Machine-learning estimates, not calculations

According to ML-HSE06, In on the C sublattice directly beside interstitial Li in 3C-SiC [F-43m] has a binding energy (positive if they attract) (between neutral defects) of 1.89 eV.

According to ML-HSE06, the Zn-on-Al substitution adjacent to a single B atom replacing Al in α-Al2O3 has a fixed-charge binding energy (q = 0) of 0.65 eV.

At the ML-HSE06 level, a Na_Ga substitution beside chlorine replacing an oxygen atom in beta-Ga2O3 [C2/m] shows a binding energy when E_F lies at mid-gap of 1.29 eV.

At the surrogate HSE06 level, a single Na atom replacing Hf and a single F interstitial on neighbouring sites in monoclinic HfO2 shows a binding energy for Na_Hf(-1) + F_i(-1) → Na_Hf–F_i(-2) of 1.63 eV.